Surrogate-model predictions

| Formula | Functional | Interface separation energy [J/m²] |
|---|---|---|
| Pm-3m CoGa(111) on Pm-3m LaPb3(100) | surrogate r²SCAN+rVV10 | 2.66 |
| P63/mmc Pt2Si3(10-10) covered by P63/mcm Sc5Si3(10-10) | surrogate r²SCAN+rVV10 | 3.1 |